Neural-network predictions (not simulated directly):

We ran ML-r2SCAN+rVV10 on Ba$_7$AlCu$_4$Ni$_3$ [#194] and found that its intraband plasma frequency is 1.94 eV.
We ran ML-r2SCAN on Mn$_4$Au$_3$B$_2$ [#65] and found that its intraband plasma frequency is 3.32 eV.
When La$_9$HfGa$_4$Ni$_7$ [#68] is calculated with ML-r2SCAN, the intraband plasma frequency is 1.96 eV.
When Co1 Cu1 Mg5 Rh1 [P42/mnm] is calculated with ML-r2SCAN, the intraband plasma frequency is 3.47 eV.